# Machine-learning estimates for real and hypothetical materials

ML-r2SCAN+rVV10 predicts that NaLiSnO3 (C2) has an incompressibility of 101 GPa.
ML-r2SCAN with hybrid band edges gives a film of a-P0.7Sm0.3O2.2 on 4H-SiC (remark: a learned potential made the glass; this method failed a lab check; 4f levels left out) a conduction band offset of the insulator with respect to the semiconductor of 3.69 eV.